A fitted model's guesses for materials that may not exist

glassy Bi-Sr-La-Nb-O (cation ratio Bi:Sr:La:Nb = 42:41:11:6)
functional: ML-DFT (r2SCAN)
remark: a learned potential made the glass
static relative permittivity ε_r: 16.9

orthorhombic Ca3InP3 in Cmce, no. 64
functional: ML-DFT (r2SCAN)
remark: without LO-TO splitting
maximum zone-center phonon frequency (no LO-TO splitting): 334 cm-1

glassy aluminum-tantalum-tellurium (28 at.% Al, 17 at.% Ta and 55 at.% Te)
functional: ML-r2SCAN+rVV10
remark: a learned potential made the glass
modulus of elasticity in tension: 36.2 GPa

orthorhombic BaSn2S4 in Pnma, no. 62, (210) surface plane
functional: ML-r2SCAN+rVV10
ionisation energy: 5.03 eV

orthorhombic Li2Ni5Ge in Pbam, no. 55
functional: ML-DFT (r2SCAN)
resistivity ρ at 300 K: 21.7 uOhm cm

tetragonal Ti2In2Cu in I4/mmm, no. 139
functional: ML-r2SCAN+rVV10
ħω_p: 3.13 eV

single-layer GeSe on a TaC(100) electrode
functional: ML-r2SCAN+rVV10 with HSE06 band edges
remark: this method failed a lab check
electron barrier height: 0.44 eV

glassy tantalum-indium-tellurium-selenium (5 at.% Ta, 4 at.% In, 81 at.% Te and 10 at.% Se)
functional: ML-r2SCAN with HSE06's shift
remark: a learned potential made the glass; this method failed a lab check
predicted Tauc gap energy E_T: 0.61 eV

GaAsSb (Sb fraction 0.125)/ZnSTe (Te fraction 0.75) heterojunction, strained to In0.75Al0.25P (110)
functional: ML-HSE06 with spin–orbit coupling
remark: this method failed a lab check
CBO (ZnS0.25Te0.75 − GaAs0.875Sb0.125): 0.74 eV

AgCu3I4 in P-43m, interstitial H
functional: an ML model of the study of a defect (r2SCAN, against HSE06's band edges)
remark: further charges may be stable
defect formation energy E_f (E_F at midgap, most favorable chemical potentials): 1.48 eV

MgRh on a GaAs(100) substrate
functional: ML-r2SCAN with HSE06 band edges
remark: this method failed a lab check
electron barrier height: 0.65 eV

rhombohedral Mn2TaSe6 in R-3, no. 148
functional: ML-DFT (r2SCAN)
resistivity ρ at 300 K: 152 uOhm cm